Surrogate-model predictions

{"formula": "tetragonal MoSi2(101)/rhombohedral KErTe2(10-14)", "xc": "ML-estimated r²SCAN+rVV10", "remark": "this method failed a lab check: work of separation", "work of separation [J/m²]": 0.96}
{"formula": "monoclinic NbSe3(001)/hexagonal PdTe(10-11)", "xc": "ML-estimated r²SCAN+rVV10", "work of separation [J/m²]": 0.62}
{"formula": "tetragonal WSi2(110)/cubic V3Sb(111)", "xc": "ML-estimated r²SCAN+rVV10", "work of separation [J/m²]": 4.16}
{"formula": "tetragonal MgSiAs2(101)/skutterudite IrAs3(100)", "xc": "ML-estimated r²SCAN+rVV10", "work of separation [J/m²]": 1.26}
{"formula": "Fm-3m Ni(111) on P63/mmc ZrNi3(10-11)", "xc": "ML-estimated r²SCAN+rVV10", "work of separation [J/m²]": 4.12}
{"formula": "P6422 TaSi2(0001) on P-62m CaAgAs(10-10)", "xc": "ML-estimated r²SCAN+rVV10", "remark": "this method failed a lab check: work of separation", "work of separation [J/m²]": 2.13}
{"formula": "Ibam SiSe2(010) on I4/mmm Ba2ZrO4(001)", "xc": "ML-estimated r²SCAN+rVV10", "work of separation [J/m²]": 0.26}
{"formula": "R-3c Ga2O3(01-12) on F-43m BeSe(100)", "xc": "ML-estimated r²SCAN+rVV10", "work of separation [J/m²]": 1.96}